Surrogate-model predictions

C [Fd-3m], O on C's site next to interstitial F / estimated HSE06 / binding energy (positive means attraction) for neutral pair from neutral constituents: 5.83 eV
ordered Hf0.5Zr0.5O2 [No. 7], P(Zr)-Y(Zr) pair, an ordered alloy / ML-HSE06 / binding energy (positive means attraction) for neutral pair from neutral constituents: 4.48 eV
Si [Fd-3m], Au migration by the interstitial mechanism, diamond-cubic, charge 0 / surrogate r2SCAN / migration barrier: 0.31 eV
bixbyite In2O3 [Ia-3], C on O's site next to S on O's site / ML-estimated HSE06 / binding energy (positive means attraction) for (C(O)–S(O))•••••••• formed from C(O)•••••• + S(O)••: -2.28 eV
zinc blende InP [No. 216], W(i) diffusion, +2 charge state / ML-estimated HSE06 / migration barrier: 1.47 eV
Ge-I, Cu(i)-H(i) pair / ML-estimated HSE06 / binding energy (positive means attraction) for Fermi level in the middle of the gap: 0.85 eV
rock salt TiN [No. 225], vacancy-mediated zirconium diffusion on the nitrogen sublattice / ML-estimated r2SCAN / migration barrier: 3.87 eV
zinc blende Si0.5Ge0.5, Ga(Si)-N(Ge) pair, an ordered alloy / surrogate HSE06 / binding energy (positive means attraction) for Fermi level at the valence band maximum: 1.04 eV